Estimates for ideal, clean interfaces

## Hf(0001)/AlPO4(10−12) (berlinite structure)
surrogate r2SCAN+rVV10 results
remark: this method failed a lab check: a work of adhesion's change between two substrates
work of interfacial separation per unit area: 1.92 J/m²

## cubic HfN(100) on face-centered cubic Pt(111)
surrogate r2SCAN+rVV10 results
interface separation energy: 4.36 J/m²

## hexagonal Na3As(0001) on loellingite FeAs2(010)
surrogate r2SCAN+rVV10 results
interface separation energy: 0.6 J/m²

## rhombohedral Zr3O(0001) on tetragonal BaTiO3(100)
surrogate r2SCAN+rVV10 results
remark: this method failed a lab check: work of separation
interface separation energy: 3.26 J/m²

## Pm-3m RuAl(100) on I41/amd Sn(110)
surrogate r2SCAN+rVV10 results
interface separation energy: 4.02 J/m²

## cubic ZnTe(110) on cubic Si(110)
surrogate r2SCAN+rVV10 results
interface separation energy: 1.26 J/m²

## tetragonal Nb5Te4(110) on rhombohedral Ge4As2Te7(0001)
surrogate r2SCAN+rVV10 results
remark: this method failed a lab check: work of separation
interface separation energy: 0.36 J/m²

## trigonal CaMg2N2(0001) on hexagonal CaAgP(0001)
surrogate r2SCAN+rVV10 results
interface separation energy: 0.73 J/m²

## fluorite-type DyH2(111) on M'-type GdTaO4(001)
surrogate r2SCAN+rVV10 results
remark: this method failed a lab check: work of separation
interface separation energy: 1.28 J/m²

## orthorhombic CaH2(001) on rhombohedral Ba3Nb2O8(0001)
surrogate r2SCAN+rVV10 results
interface separation energy: 0.65 J/m²

## hexagonal MnAs(10-10) on cubic SrS(100)
surrogate r2SCAN+rVV10 results
remark: this method failed a lab check: work of separation
interface separation energy: 0.44 J/m²

## α-Al(111) on trigonal ZrTe2(0001)
surrogate r2SCAN+rVV10 results
interface separation energy: 0.56 J/m²